Estimates for ideal, clean interfaces

cubic NaF (100)/monoclinic Ag2SiS3 (001) stack / estimated r²SCAN+rVV10 / work of separation W_sep: 0.31 J m-2
monoclinic Hf2Te (100)/tetragonal TeO2 (100) stack / estimated r²SCAN+rVV10 (remark: this method failed a lab check: work of separation) / work of separation W_sep: 2.68 J m-2
cubic CoSi2 (111)/orthorhombic Sr2Sn (001) stack / estimated r²SCAN+rVV10 (remark: this method failed a lab check: work of separation) / work of separation W_sep: 1.63 J m-2
C49 ZrSi2 (010)/tetragonal Ta2Si (112) stack / estimated r²SCAN+rVV10 / work of separation W_sep: 3.84 J m-2
hexagonal NbAu2 (10-10)/cubic ZrMo2 (111) stack / estimated r²SCAN+rVV10 / work of separation W_sep: 5.46 J m-2
β-TeO3 (01-12)/wurtzite-derived Zn2PN3 (100) stack / estimated r²SCAN+rVV10 / work of separation W_sep: 2.22 J m-2
CsCl-type TiRe (110)/TiO2 (110) [P42/mnm] stack / estimated r²SCAN+rVV10 (remark: this method failed a lab check: work of separation) / work of separation W_sep: 2.46 J m-2
cubic Ir (100)/C49 HfGe2 (001) stack / estimated r²SCAN+rVV10 / work of separation W_sep: 4.63 J m-2
P63/mmc Zn(10-10) on I4/mcm CuAl2(110) / estimated r²SCAN+rVV10 / work of separation W_sep: 1.7 J m-2
antiperovskite Ti3AlC (100)/cubic ZnGa2O4 (100) stack / estimated r²SCAN+rVV10 (remark: this method failed a lab check: work of separation) / work of separation W_sep: 3.64 J m-2
R-3 Y6WO12(10-11) on P-3m1 BaMg2Bi2(0001) / estimated r²SCAN+rVV10 / work of separation W_sep: 1.78 J m-2
Fe2P-type Pd2Si (10-10)/hexagonal CdSe (10-10) stack / estimated r²SCAN+rVV10 (remark: this method failed a lab check: work of separation) / work of separation W_sep: 1.13 J m-2